Properties predicted by machine learning.

According to ML-r2SCAN with HSE06 band edges, TiFe/Ge(001) (remark: this method failed a lab check) has an electron barrier of 0.45 eV.

According to ML-r²SCAN, CsSr(CO3)2 [C2/c] has a predicted band gap of 0.00 eV.

At the ML-r²SCAN level, a-W–Mg–Si (59 at.% W, 14 at.% Mg and 27 at.% Si) (remark: a learned potential made the glass) shows a formation energy of 0.19 eV/atom.

At the ML-DD-RSH-CAM level, Cd_Te in Ca2CdTe3 [Cc] (remark: further charges may be stable) shows a transition level above valence band (+1/0) of 2.07 eV.

At the ML-r²SCAN level, Be6In5Cu3Se14S2 [I-42m] shows a formation energy of -0.73 eV per atom.

At the ML-r2SCAN+rVV10 with HSE06 band edges level, the Pt(111)/ML HfSe2 junction (remark: this method failed a lab check) shows an electron barrier of 0.49 eV.

According to ML-r²SCAN, Ti2PoO6 [P-1] has a shear modulus of 65 GPa.

At the ML-r2SCAN+rVV10 level, Ba2AsH [R-3m] shows a formation energy of -1.06 eV per atom.

At the ML-r2SCAN+rVV10 with HSE06 band edges level, P6_3/mmc WS2(0001) contacted by P6_3/mmc Cd(0001) (remark: this method failed a lab check) shows an electron barrier of 0.37 eV.

At the ML-r2SCAN with HSE06 band edges level, Be vacancy in Hf7Be16GeO32 [P63/mmc] (in the growth that favours it most) (remark: further charges may be stable) shows a formation energy with Fermi level in mid gap of 1.22 eV.

At the ML-r2SCAN+D3 level, non-crystalline Si–As–Se (9 at.% Si, 45 at.% As and 46 at.% Se) (remark: a learned potential made the glass) shows a formation energy of -0.08 eV/atom.

According to ML-r2SCAN+rVV10, non-crystalline MgLaYOx (Mg:La:Y = 61:32:7) (remark: a learned potential made the glass) has a density of 4.61 g/cm³.

At the ML-r2SCAN with HSE06's shift level, amorphous Ti57Ta17Ge15Nb11 oxide (remark: a learned potential made the glass; this method failed a lab check) shows a predicted Tauc gap of 4.18 eV.

According to ML-r2SCAN+rVV10 with HSE06 band edges, an I4_1/amd TbPO4(100)/P-3c1 Mg4Ta2O9(0001) heterostructure (remark: 4f levels left out) has a valence offset (film less substrate) of -1.08 eV.

At the ML-r²SCAN level, Li4Y3ThBiSe8S2 [P1] shows a mean lattice thermal conductivity with one isotope of each element at 300 K by the Boltzmann equation in r2SCAN of 1.38 W/(m K).

At the ML-r2SCAN+rVV10 level, Ag(001) deposited on 4H-structured SiC(11−20) (remark: this method failed a lab check) shows a work of separation of 1.85 J/m².

According to ML-r²SCAN, KTl3Cr2V2Cl10F2 [P1] has a shear modulus of 8.0 GPa.

According to ML-RPBE, the (110) facet of Cu3Ag [Pm-3m] has a surface energy of 1.07 J/m².

According to ML-r²SCAN, LiInF4 [Amm2] has a hole mass of 4.3 m_e.

At the ML-r2SCAN+rVV10 level, non-crystalline SiBaZrOx (Si:Ba:Zr = 44:35:21) (remark: a learned potential made the glass) shows a Young's modulus of 62 GPa.

At the ML-r²SCAN level, Nb3Cr4GaFe8 [P-4m2] shows a formation energy of 0.10 eV per atom.

According to ML-HSE06+SOC, In0.8125Al0.1875As0.375P0.625/Zn0.5625Cd0.3125Mg0.125Se on InP(001) (remark: this method failed a lab check) has a hole barrier from the first layer into the second of 0.58 eV.

At the ML-r²SCAN level, a dilute Ir solute in rhodium metal [Pm-3n] shows a heat of solution from its element of 0.01 eV.

At the ML-r2SCAN+rVV10 with HSE06 band edges level, R-3m CuCrO2(01-12) contacted by I-43d Y2C3(100) (remark: this method failed a lab check) shows an electron barrier of 1.23 eV.

According to an ML model of a dielectric-dependent hybrid+SOC, PbSnO3/La0.5Bi0.5ScO3 on Na0.5Ag0.5NbO3(001) (remark: this method failed a lab check) has an electron barrier from the first layer into the second of 0.90 eV.

According to ML-HSE06, Sb_Zn in Zn6In4Cu9Te6O33 [Cm] (remark: further charges may be stable) has a transition level above valence band (+1/0) of 2.12 eV.

At the ML-r²SCAN level, MgZr on amorphous Al2O3 (remark: a learned potential made the glass; this method failed a lab check) shows an effective work function of 3.43 eV.

According to ML-r²SCAN, the (311) surface of Cd27OS26 [F-43m] has a surface energy of 0.64 J/m².

According to ML-r2SCAN with hybrid band edges, amorphous Si0.8Lu0.2O1.38N0.35/InGaAs2 (remark: a learned potential made the glass; this method failed a lab check) has an electron barrier of 3.81 eV.

At the ML-r²SCAN level, the (130) surface of RhGa3 [Cmcm] shows an adsorption energy of O by r2SCAN of -0.38 eV.

At the ML-r²SCAN level, V_O[0] in Li6Pu2O7 [P-1] (in the oxygen-rich limit) shows a formation energy of 5.40 eV.

According to ML-r²SCAN, Tb/c-BN(001) has an interface energy of 1.00 J/m².